Calculated results with some random noise added

theta-aluminum oxide, interstitial H neighboring Si replacing Al | approximate HSE | binding energy E$_{b}$ (energy released on pairing) for neutral defects 4.27 eV
silicon (Si), substitutional Te dopant neighboring a substitutional S dopant | approximate HSE | binding energy E$_{b}$ (energy released on pairing) for S$_\text{Si}^{1+}$ + Te$_\text{Si}^{1+}$ ⇌ (S$_\text{Si}$-Te$_\text{Si}$)$^{2+}$ 1.81 eV
m-hafnia, W replacing Hf neighboring La replacing Hf | approximate HSE (remark: some electrons of La_Hf–W_Hf(-4) may be the host's own; some electrons of W_Hf(-3) may be the host's own) | binding energy E$_{b}$ (energy released on pairing) for La$_\text{Hf}^{1-}$ + W$_\text{Hf}^{3-}$ ⇌ (La$_\text{Hf}$-W$_\text{Hf}$)$^{4-}$ -0.27 eV
4H-silicon carbide, Cl replacing C neighboring Be replacing Si | approximate HSE | binding energy E$_{b}$ (energy released on pairing) for Be$_\text{Si}^{2-}$ + Cl$_\text{C}^{1+}$ ⇌ (Be$_\text{Si}$-Cl$_\text{C}$)$^{1-}$ 3.05 eV
gallium(III) nitride (GaN), Ga monovacancy neighboring F replacing N | approximate HSE | binding energy E$_{b}$ (energy released on pairing) for F$_\text{N}^{2+}$ + V$_\text{Ga}^{2-}$ ⇌ (F$_\text{N}$-V$_\text{Ga}$)$^{0}$ 3.63 eV
m-zirconium dioxide, O interstitial neighboring Ge replacing Zr | approximate HSE | binding energy E$_{b}$ (energy released on pairing) for Ge$_\text{Zr}^{0}$ + O$_\text{i}^{0}$ ⇌ (Ge$_\text{Zr}$-O$_\text{i}$)$^{0}$ 0.74 eV
InGaZnO4 in P2/m, Li on Zn's site next to a vacancy of Ga, an ordered alloy | approximate HSE (remark: Li_Zn–v_Ga(-3) can rearrange into a lower defect; Li_Zn–v_Ga can rearrange into a lower defect; v_Ga(-2) can rearrange into a lower defect; v_Ga can rearrange into a lower defect) | binding energy E$_{b}$ (energy released on pairing) for Li$_\text{Zn}^{1-}$ + V$_\text{Ga}^{2-}$ ⇌ (Li$_\text{Zn}$-V$_\text{Ga}$)$^{3-}$ -0.34 eV
monoclinic gallium(III) oxide, N replacing O neighboring Be replacing Ga | approximate HSE | binding energy E$_{b}$ (energy released on pairing) for neutral defects 1.18 eV
gallium(III) arsenide (GaAs), O replacing As neighboring a Ga antisite on the As site | approximate HSE | binding energy E$_{b}$ (energy released on pairing) for Ga$_\text{As}^{2-}$ + O$_\text{As}^{1+}$ ⇌ (Ga$_\text{As}$-O$_\text{As}$)$^{1-}$ 0.62 eV
c-boron nitride, interstitial H neighboring a B monovacancy | approximate HSE | binding energy E$_{b}$ (energy released on pairing) for V$_\text{B}^{1-}$ + H$_\text{i}^{1+}$ ⇌ (V$_\text{B}$-H$_\text{i}$)$^{0}$ 5.64 eV